Values estimated by a neural network for real and hypothetical materials (not calculations)

PdZnTeO6 (space group P-31c), temp. 300 K; ML-r2SCAN+U; heat capacity at constant volume (Cv) 2.72 MJ/(m³ K)
tantalum gold nitride Ta6AuN4 (space group Cmcm); ML-DFT (r2SCAN); density of states at the Fermi energy 0.379 per eV per atom
manganese rhodium arsenide Mn5RhAs3 (space group Amm2); ML-DFT (r2SCAN); Im ε_inter at ħω = 0.75 eV 36.2
Sc7SbTe2Pt2 (space group I-4); ML-DFT (r2SCAN); DFT+SOC formation energy -1.14 eV/atom
iron nickel germanide FeNi12Ge3 (space group Cmmm); ML-DFT (r2SCAN); CIE 1976 lightness 85.4
strontium beryllium copper germanide SrBeCu2Ge2 (space group P-3m1); ML-DFT (r2SCAN); Young's modulus (Y) 117 GPa
Dy-Ni-Pd compound Dy3NiPd (space group C2/m); ML-DFT (r2SCAN); longitudinal wave speed cL 3.20 km s⁻¹
barium copper arsenide BaCu4As3 (space group P4/mmm); ML-DFT (r2SCAN); visible light transmittance of a 10 nm film 59.7 %
Mg-Cu-Ga compound Mg4CuGa (space group C2/c); ML-DFT (r2SCAN); C11 81 GPa
Al3Sc(111) on Sr-ended SrZrO3(101) (orthorhombic perovskite structure); ML-r2SCAN+rVV10; interface spacing 2.51 Å
Cu-Au-Bi compound CuAuBi6 (space group R-3); ML-r2SCAN+rVV10; Im ε_inter at ħω = 1.25 eV 49.7
Cr7Mn5Ho7S7O50 (space group P-31c); ML-r2SCAN+U; mh* (ab plane) 16.5 m_0
Be2TeSe (space group P-4m2), temp. 300 K; ML-r2SCAN+rVV10; percentage of κ_lat carried by phonon coherences 0.1
Ba2BeSb2 (space group Ibam), Be on Ba's site, in the growth that favours it most; ML-r2SCAN+rVV10 with HSE06 band edges (remark: further charges may be stable); formation energy (charge 0, Fermi level at VBM) 1.87 eV
calcium iridium germanide Ca2Ir3Ge (space group R-3m); ML-DFT (r2SCAN); CIE 1976 lightness 84.8
Sr8RuBi6 (space group R-3); ML-r2SCAN+rVV10; ρλ 112 ×10⁻¹⁶ Ω m²